compound & method & unrelaxed work of separation [J/m²] \\
\hline
monolayer GeSe on Nb(110) & ML-r²SCAN+rVV10 & 4.53 \\
HfSe₂ monolayer in contact with Ru (101̄1) & ML-r²SCAN+rVV10 & 1.45 \\